- a-SiO2/a-HfO2 (Cs oxide layer, 10.9×10¹⁴ cations cm⁻²): ML-r²SCAN (remark: a learned potential made the glass; this method failed a lab check; the HfO2 is largely crystalline) Vt shift -2.185 V
- In(001)/single-layer MoS2 junction: ML-r2SCAN+rVV10 unrelaxed work of separation W_sep 0.43 J/m2
- β-gallia-structured Ga2O3(010) with a Be(0001) overlayer: ML-r2SCAN+rVV10 with HSE06 band edges n-type barrier height 0.49 eV
- monolayer GaS on Nb(110): ML-r2SCAN+rVV10 unrelaxed work of separation W_sep 4.65 J/m2
- AuCuSe (C2/m), (310) facet: an ML model of the study of adsorption in HSE06+D4 (starting from r2SCAN's structures) HSE06+D4 adsorption energy of sulfur 0.26 eV
- monolayer MoSe2 on IrTe2: ML-r2SCAN+rVV10 with HSE06 band edges (remark: this method failed a lab check) n-type barrier height 0.98 eV
- Ag2Mg9La (I41/amd): ML-r²SCAN K0 46.4 GPa
- Ti2CBi (Pmmn), (011) facet: ML-BEEF-vdW, on RPBE's structures adsorption energy ΔE_ads of CO calculated with the BEEF-vdW functional -1.46 eV